Task: estimate the ML-HSE06 result for CaSr2Si2O7 [#113].
Answer: high-frequency relative permittivity 2.67

Task: estimate the ML-r2SCAN result for FrRbBi2Mo4O16 [P21].
Answer: high-frequency dielectric constant ε∞ (r2SCAN) 3.84